Machine-learning estimates, not calculations

V(110) on VB(101) (CrB structure); estimated r²SCAN+rVV10 (remark: this method has passed no lab check, and failed one on pairs that react); work of separation: 5.33 J/m²
LuPd (110) on Li (111); estimated r²SCAN+rVV10; work of separation: 1.49 J/m²
R3m MoS2(0001) on R-3 CaSnO3(10-14); estimated r²SCAN+rVV10; work of separation: 0.43 J/m²
Pd (110) on BaCl$_{2}$ (001); estimated r²SCAN+rVV10 (remark: this method failed a lab check: work of separation); work of separation: 0.9 J/m²
CdTe (110) on Ca$_{3}$WO$_{6}$ (010); estimated r²SCAN+rVV10; work of separation: 0.5 J/m²
P3121 GaPO4(0001) on P63/mmc BaAgSb(0001); estimated r²SCAN+rVV10; work of separation: 2.16 J/m²
Pbcn Mo2C(010) on Pnma BaBr2(100); estimated r²SCAN+rVV10 (remark: this method failed a lab check: work of separation); work of separation: 1.34 J/m²
R-3m RbTbS2(10-14) on R-3m KPrS2(10-14); estimated r²SCAN+rVV10; work of separation: 1.05 J/m²
P21/m ZrTe3(10-1) on I4/mmm BaO2(001); estimated r²SCAN+rVV10 (remark: this method failed a lab check: work of separation); work of separation: 0.4 J/m²
GdSb (100) on PtGe$_{2}$ (110); estimated r²SCAN+rVV10; work of separation: 1.41 J/m²
TmTl (100) on MgSc$_{2}$S$_{4}$ (100); estimated r²SCAN+rVV10 (remark: this method failed a lab check: work of separation); work of separation: 2.07 J/m²
Ti$_{5}$Te$_{4}$ (110) on Ba$_{3}$GeO (010); estimated r²SCAN+rVV10 (remark: this method failed a lab check: work of separation); work of separation: 0.96 J/m²
Pd$_{13}$Te$_{3}$ (100) on LaBi (100); estimated r²SCAN+rVV10; work of separation: 2.25 J/m²
Pnnm CrB4(001) on P63/mmc Ti3SiC2(0001); estimated r²SCAN+rVV10; work of separation: 5.2 J/m²
Ir (111) on TlI (010); estimated r²SCAN+rVV10 (remark: this method failed a lab check: work of separation); work of separation: 1.03 J/m²
Na (110) on NaI (100); estimated r²SCAN+rVV10 (remark: this method failed a lab check: work of separation); work of separation: 0.16 J/m²